Q: What does ML-r²SCAN give for KI2 (space group I-42d, No. 122) (remark: without LO-TO splitting)?
A: The ω_max(Γ) is 144 cm-1.

Q: What does ML-r2SCAN+rVV10 give for ZnNa2S2 (space group Ibam, No. 72) (remark: without LO-TO splitting)?
A: The ω_max(Γ) is 323 cm-1.

Q: What does ML-r²SCAN give for KAg6H2Rh2F15 (space group P4/nmm, No. 129) (remark: without LO-TO splitting)?
A: The ω_max(Γ) is 2112 cm-1.

Q: What does ML-r²SCAN give for BiGaIn2Hf2 (space group P1, No. 1) (remark: without LO-TO splitting)?
A: The ω_max(Γ) is 204 cm-1.

Task: estimate the ML-r2SCAN+rVV10 result for CsAl2(PO4)2(OH)·4H2O (space group Pba2) (remark: without LO-TO splitting).
Answer: ω_max(Γ) 3661 cm-1

Q: What does ML-r²SCAN give for Ag3Sc2ZrSF23 (space group P2, No. 3) (remark: without LO-TO splitting)?
A: The ω_max(Γ) is 814 cm-1.

Q: What does ML-r²SCAN give for Sr3Al2Se6O18 (space group R-3c, No. 167) (remark: without LO-TO splitting)?
A: The ω_max(Γ) is 886 cm-1.

Q: What does ML-r²SCAN give for Li4MgSi2Te6 (space group C2) (remark: without LO-TO splitting)?
A: The ω_max(Γ) is 471 cm-1.